ML-r2SCAN gives Ge(110) with a Zr3Au overlayer an interfacial energy σ of -0.6 J/m2. ML-r2SCAN predicts that Si(110) with an ErGa3 overlayer has an interfacial energy σ of 0.7 J/m2. ML-r2SCAN gives In2AsP(110) with a Zn overlayer an interfacial energy σ of 0.6 J/m2. ML-r2SCAN gives Ge(001) with a Zr2Rh overlayer an interfacial energy σ of -0.4 J/m2. ML-r2SCAN gives RhPb2 on ZnO(0001) an interfacial energy σ of 1.0 J/m2. ML-r2SCAN gives CrSi on 3C-SiC(110) an interfacial energy σ of 2.7 J/m2. ML-r2SCAN gives GaN(000-1) with a Ba overlayer an interfacial energy σ of 0.8 J/m2. ML-r2SCAN gives Y3Si5 on 4H-SiC(0001) an interfacial energy σ of 1.6 J/m2. ML-r2SCAN predicts that CdZnTe2(001) with a Sb overlayer has an interfacial energy σ of 0.6 J/m2. ML-r2SCAN predicts that AlN(0001) with a TiIr3 overlayer has an interfacial energy σ of 2.2 J/m2. ML-r2SCAN predicts that GdSi on 4H-SiC(000-1) has an interfacial energy σ of 1.9 J/m2. ML-r2SCAN predicts that InAlP2(110) with a ScB2 overlayer has an interfacial energy σ of 0.9 J/m2.